Machine-learning estimates, not calculations

* ZrRu(100)/Ag₂SiO₃(001) junction: estimated r2SCAN+rVV10 (remark: this method failed a lab check: work of separation) work of separation 3.58 J/m²
* RuAl(110)/MgSc₂S₄(110) junction: estimated r2SCAN+rVV10 (remark: this method failed a lab check: work of separation) work of separation 1.52 J/m²
* R-3m MgAl2Se4(0001) on Fm-3m RaF2(111): estimated r2SCAN+rVV10 work of separation 0.56 J/m²
* AlGaAs₂(100) [zincblende (110)]/ZnO(11-20) junction: estimated r2SCAN+rVV10 work of separation 1.33 J/m²
* rhombohedral Al₂O₃(0001)/KMgF₃(110) junction: estimated r2SCAN+rVV10 work of separation 1.33 J/m²
* Yb₃Si₅(10-11)/hexagonal CdS(11-20) junction: estimated r2SCAN+rVV10 (remark: this method failed a lab check: work of separation) work of separation 1.34 J/m²
* FePt(001)/W₂B(101) junction: estimated r2SCAN+rVV10 work of separation 5.61 J/m²
* NiGe(101)/ScRh₃(110) junction: estimated r2SCAN+rVV10 work of separation 3.88 J/m²
* TiAl(110)/DyCl₃(021) junction: estimated r2SCAN+rVV10 (remark: this method failed a lab check: work of separation) work of separation 0.54 J/m²
* Sc₃InN(110)/NbIr₃(110) junction: estimated r2SCAN+rVV10 work of separation 3.97 J/m²
* KTaO₃(110)/SiSe₂(010) junction: estimated r2SCAN+rVV10 work of separation 0.28 J/m²
* R-3 CaMgC2O6(10-11) on C2/c Nb2O5(100): estimated r2SCAN+rVV10 work of separation 0.77 J/m²
* Sr₂Si(100)/AlGaN₂(010) [wurtzite (10-10)] junction: estimated r2SCAN+rVV10 work of separation 1.58 J/m²
* I4/mmm SrGa4(112) on F-43m ZnTe(110): estimated r2SCAN+rVV10 (remark: this method failed a lab check: work of separation) work of separation 0.74 J/m²
* TiTe₂(0001)/Na₂S(111) junction: estimated r2SCAN+rVV10 (remark: this method failed a lab check: work of separation) work of separation 0.27 J/m²
* SrS(100)/Na₄OI₂(001) junction: estimated r2SCAN+rVV10 work of separation 0.22 J/m²
* YCo₅(0001)/Os(10-10) junction: estimated r2SCAN+rVV10 work of separation 5.04 J/m²
* Fd-3m LaPt2(110) on Ibam V6Si5(011): estimated r2SCAN+rVV10 work of separation 2.99 J/m²
* Fm-3m Ag(100) on P63/mmc Zn(0001): estimated r2SCAN+rVV10 work of separation 1.74 J/m²
* CuAu(001)/SrH₂(100) junction: estimated r2SCAN+rVV10 (remark: this method failed a lab check: work of separation) work of separation 1.68 J/m²
* YGe₃(010)/NaCl(100) junction: estimated r2SCAN+rVV10 (remark: this method failed a lab check: work of separation) work of separation 0.85 J/m²
* ZrGe(001)/Ta₂AlC(0001) junction: estimated r2SCAN+rVV10 work of separation 3.99 J/m²
* Ni₃N(0001)/CoPt(001) junction: estimated r2SCAN+rVV10 work of separation 4.42 J/m²
* MgCu₂(111)/Sc₂C(0001) junction: estimated r2SCAN+rVV10 work of separation 3.06 J/m²
* NbSi₂(10-11)/NaHoS₂(10-11) junction: estimated r2SCAN+rVV10 (remark: this method failed a lab check: work of separation) work of separation 1.18 J/m²
* Ti(10-10)/LuPd(100) junction: estimated r2SCAN+rVV10 work of separation 3.55 J/m²
* Fd-3m SrPd2(110) on Pnma Ca3AsN(100): estimated r2SCAN+rVV10 (remark: this method failed a lab check: work of separation) work of separation 1.64 J/m²
* NbTe₄(100)/Tc(0001) junction: estimated r2SCAN+rVV10 work of separation 1.66 J/m²
* TaAs₂(20-1)/KNdTe₂(10-14) junction: estimated r2SCAN+rVV10 (remark: this method failed a lab check: work of separation) work of separation 0.69 J/m²
* TaSi₂(10−11)–Os(0001) interface: estimated r2SCAN+rVV10 (remark: this method has passed no lab check, and failed one on pairs that react) work of separation 4.43 J/m²
* FeCo(110)/K₂SnCl₆(100) junction: estimated r2SCAN+rVV10 (remark: this method failed a lab check: work of separation) work of separation 0.42 J/m²
* Hf₂Si(101)/Zr₂Ni(101) junction: estimated r2SCAN+rVV10 work of separation 4.12 J/m²